Estimates for ideal, clean interfaces

antifluorite Rh2P(111)/tetragonal CuAlSe2(101)
functional: ML-estimated r2SCAN+rVV10
remark: this method failed a lab check: work of separation
separation work: 1.19 J/m2

D022 NbGa3(001)/kesterite Cu2ZnSnS4(100)
functional: ML-estimated r2SCAN+rVV10
remark: this method failed a lab check: work of separation
separation work: 1.81 J/m2

fcc Cu(100)/hexagonal ZrNi3(0001)
functional: ML-estimated r2SCAN+rVV10
separation work: 3.66 J/m2

hexagonal Tc(0001)/perovskite GdScO3(110)
functional: ML-estimated r2SCAN+rVV10
remark: this method failed a lab check: work of separation
separation work: 1.65 J/m2

hexagonal AlB2(0001)/tetragonal Ag2BaGeS4(100)
functional: ML-estimated r2SCAN+rVV10
remark: this method failed a lab check: work of separation
separation work: 1.18 J/m2

tetragonal NbAs(101)/orthorhombic Mo2C(101)
functional: ML-estimated r2SCAN+rVV10
separation work: 3.94 J/m2

tetragonal Ta3B2(110)/hexagonal Zr5Si3(10-10)
functional: ML-estimated r2SCAN+rVV10
separation work: 4.99 J/m2

trigonal La2O3(0001)/hexagonal MnTe(10-12)
functional: ML-estimated r2SCAN+rVV10
separation work: 0.86 J/m2

monoclinic YTaO4(010)/monoclinic HfSe3(10-1)
functional: ML-estimated r2SCAN+rVV10
separation work: 0.67 J/m2

P21/c MoO2(10-1) on I4/mmm Ba2ZnN2(110)
functional: ML-estimated r2SCAN+rVV10
remark: this method failed a lab check: work of separation
separation work: 1.16 J/m2

orthorhombic RuSb2(010)/tetragonal CdGeAs2(101)
functional: ML-estimated r2SCAN+rVV10
separation work: 1.03 J/m2

L10 MnPt(101)/cubic Rb2O(111)
functional: ML-estimated r2SCAN+rVV10
remark: this method failed a lab check: work of separation
separation work: 0.57 J/m2

cubic HfO2(110)/orthorhombic BaCl2(001)
functional: ML-estimated r2SCAN+rVV10
separation work: 0.91 J/m2

tetragonal Ti5Se4(100)/CsCl-type TbZn(110)
functional: ML-estimated r2SCAN+rVV10
separation work: 1.78 J/m2

Fe(110) deposited on Al2SiO5(101) (andalusite structure)
functional: ML-estimated r2SCAN+rVV10
remark: this method failed a lab check: a work of adhesion's change between two substrates
ideal work of separation (W_sep): 1.22 J/m2

Tl(0001) on NbB(010) (CrB structure)
functional: ML-estimated r2SCAN+rVV10
remark: this method has passed no lab check, and failed one on pairs that react
ideal work of separation (W_sep): 2.26 J/m2

cubic Si(110)/rhombohedral Fe2O3(01-12)
functional: ML-estimated r2SCAN+rVV10
separation work: 2.13 J/m2

monoclinic LuNbO4(22-1)/tetragonal SrS2(100)
functional: ML-estimated r2SCAN+rVV10
separation work: 1.03 J/m2

monoclinic V2Se9(110)/monoclinic AlNbO4(001)
functional: ML-estimated r2SCAN+rVV10
separation work: 0.24 J/m2

Ce(111) deposited on Al2SiO5(001) (andalusite structure)
functional: ML-estimated r2SCAN+rVV10
remark: this method failed a lab check: a work of adhesion's change between two substrates
ideal work of separation (W_sep): 1.99 J/m2

CsCl-type NdZn(100)/NaTl-type LiGa(111)
functional: ML-estimated r2SCAN+rVV10
separation work: 1.76 J/m2

rhombohedral LaCuO3(01-12)/chalcopyrite CaGeN2(001)
functional: ML-estimated r2SCAN+rVV10
remark: this method failed a lab check: work of separation
separation work: 3.45 J/m2

A15 Nb3Te(100)/fcc Pd(100)
functional: ML-estimated r2SCAN+rVV10
separation work: 4.42 J/m2

tetragonal KAgO(101)/orthorhombic FeSe2(010)
functional: ML-estimated r2SCAN+rVV10
separation work: 0.43 J/m2

hexagonal PtSb(10-10)/L12 ThRh3(100)
functional: ML-estimated r2SCAN+rVV10
separation work: 3.15 J/m2

cubic ZnS(100)/cubic Cs2TeCl6(111)
functional: ML-estimated r2SCAN+rVV10
separation work: 0.26 J/m2

tetragonal WB(112)/hexagonal Pm(0001)
functional: ML-estimated r2SCAN+rVV10
separation work: 3.46 J/m2

Fm-3m LaS(100) on I4/mcm CuAl2(110)
functional: ML-estimated r2SCAN+rVV10
separation work: 1.62 J/m2

rock-salt NdSb(100)/rhombohedral MgPSe3(0001)
functional: ML-estimated r2SCAN+rVV10
remark: this method failed a lab check: work of separation
separation work: 0.51 J/m2

bcc W(111)/monoclinic In6S7(001)
functional: ML-estimated r2SCAN+rVV10
remark: this method failed a lab check: work of separation
separation work: 2.63 J/m2

cubic NiAl(110)/MAX-phase Ti2AlN(0001)
functional: ML-estimated r2SCAN+rVV10
separation work: 4.4 J/m2

cubic LaPd3(110)/cubic V3Si(110)
functional: ML-estimated r2SCAN+rVV10
separation work: 4.32 J/m2